Within an ML model of the study of adsorption in HSE06+D4 (starting from r2SCAN's structures), the (0001) surface of AgGeAsHf in R3m is found to have an E_ads(Cl) from HSE06+D4 of -0.85 eV.

Within ML-BEEF-vdW, on RPBE's structures, a TlGa2O6(110) slab in P42/mnm is found to have a BEEF-vdW-computed energy of adsorption for CH3 of -0.69 eV.

Within ML-r2SCAN meta-GGA, a Ti4AuInC2(10-10) slab in P-6m2 is found to have an E_ad of F using r²SCAN of -2.31 eV.

a CuNa2Si(01-111) slab in R3m was studied in ML-r2SCAN meta-GGA, where its E_ad of H using r²SCAN equals -0.33 eV.

a Ge21Sb14PtC22(130) slab in I4 was studied in an ML model of the study of adsorption in HSE06+D4 (starting from r2SCAN's structures), where its E_ads(F) from HSE06+D4 equals -1.13 eV.

a Hf2RuIr(111) slab in P4/mmm was studied in ML-RPBE, where its RPBE adsorption energy of CO equals -1.73 eV.

Within ML-RPBE, a LaMgAg4(010) slab in Cmmm is found to have a RPBE adsorption energy of CH3 of 0.72 eV.

Within ML-r2SCAN meta-GGA, a Cu5S3(0001) slab in P63/mmc is found to have a NH3 adsorption energy (r2SCAN) of -0.83 eV.

a NiMg2(110) slab in Fm-3m was studied in ML-BEEF-vdW, on RPBE's structures, where its ΔE_ads of H* (DFT, BEEF-vdW) equals -0.50 eV.

Within an ML model of the study of adsorption in HSE06 (starting from r2SCAN's structures), a SrNi2As4(100) slab in I4/mmm is found to have an adsorption energy E_ads of H at the HSE06 level of -0.01 eV.

a Sr3ZnIn(011) slab in P21/m was studied in ML-r2SCAN meta-GGA, where its OH adsorption energy (r2SCAN) equals -2.39 eV.

The (110) surface of Al2SiSe in I-42d was studied in an ML model of the study of adsorption in HSE06+D4 (starting from r2SCAN's structures), where its E_ads(O) from HSE06+D4 equals -0.98 eV.